Estimated by a model fitted to DFT

According to ML-HSE, manganese interstitial migration in 3C-SiC (triply positive) has a migration barrier of 3 eV.

According to ML-predicted HSE, the nitrogen self-interstitial next to a fluorine interstitial defect ($\mathrm{N_{i}}$–$\mathrm{F_{i}}$) in hexagonal GaN has an E$_b$ (energy cost of separating the pair) for $\mathrm{F_{i}}^{×}$ + $\mathrm{N_{i}}^{•}$ → ($\mathrm{F_{i}}$–$\mathrm{N_{i}}$)$^{•}$ of 1.53 eV.

At the ML-r²SCAN level, vacancy-mediated tantalum diffusion on the aluminum sublattice in corundum Al$_2$O$_3$ (singly negative) shows a migration barrier of 2.74 eV.

According to surrogate HSE, the oxygen self-interstitial next to lutetium incorporated on the hafnium sublattice ($\mathrm{O_{i}}$–$\mathrm{Lu_{Hf}}$) in m-HfO$_2$ (remark: shallow levels aren't counted) has an ε(3-/-) − E$_v$ of 2.7 eV.

According to surrogate HSE, zinc incorporated on the aluminum sublattice next to carbon incorporated on the aluminum sublattice ($\mathrm{Zn_{Al}}$–$\mathrm{C_{Al}}$) in wurtzite AlN (remark: shallow levels aren't counted) has an E$_c$ − ε(2-/0) of 1.08 eV.